Estimated by a model fitted to DFT

hexagonal MgTe(10-10) covered by orthorhombic RuB2(001); estimated r²SCAN+rVV10 (remark: this method failed a lab check: work of separation); ideal work of separation: 1.65 J/m²